Machine-learning estimates, not calculations

| formula | functional | ideal work of separation [J/m2] |
|---|---|---|
| Sr<sub>3</sub>GeO(100) on rhombohedral BaTiO<sub>3</sub>(11-20) | surrogate r2SCAN+rVV10 | 1.04 |
| Mo(110) on Pd<sub>2</sub>Ge(11-21) | surrogate r2SCAN+rVV10 | 3.73 |